Approximate values: calculated results with some random noise added.

With exchange and correlation described by approximate r²SCAN+rVV10 with HSE06 band edges, the electron barrier for a β-Co (100)/cubic CoAl2O4 (100) stack (remark: this method failed a lab check: a barrier's change between two metals on one substrate) is about 3.1 eV.
With the approximate r²SCAN with HSE06 band edges functional, the electron barrier for a film of Ti5Sn3 on H-terminated diamond (111) (remark: this method failed its lab check) works out to 4.7 eV.
Modelling a film of HfZn2 on AlGaN2 (0001) (remark: this method failed its lab check) with approximate r²SCAN with HSE06 band edges, one finds that the electron barrier is about 1.6 eV.
Estimated electron barrier for a film of Ag on AlSb (001) (remark: this method failed a lab check: a barrier's change between two contacts on one III–V crystal; this method failed a lab check: a barrier's change between two nitrides or other such compounds on Si or Ge) (approximate r²SCAN with HSE06 band edges): about 1.02 eV.
The table lists the approximate r²SCAN with HSE06 band edges electron barrier for ScNi on Si(111) (remark: this method failed its lab check) as 0.11 eV.
The value we adopt for the approximate r²SCAN+rVV10 with HSE06 band edges electron barrier of a C49 ZrSi2 (010)/cubic ErAuSn (110) stack (remark: this method failed a lab check: a barrier's change between two metals on one substrate; 4f levels left out) is about 0.41 eV.
The short answer is that the approximate r²SCAN with HSE06 band edges electron barrier for a film of PtTe on O-terminated diamond (100) (remark: this method failed its lab check) is 2.55 eV.
According to approximate r²SCAN+rVV10 with HSE06 band edges, the electron barrier for Pt3Sn(111) on AlF3(11−20) (rhombohedral trifluoride structure) equals about 1.9 eV.
